Estimated by a model fitted to DFT

compound; case; method; remark; result
θ-Al2O3; Ge on Al's site next to Te on O's site; ML-estimated HSE06; shallow levels aren't counted; transition level above valence band (+3/+2) 0.82 eV
rutile GeO2; substitutional Fe on the Ge sublattice next to substitutional Li on the Ge sublattice; estimated HSE06; shallow levels aren't counted; location of ε(-1/-2) above the valence band edge 1.62 eV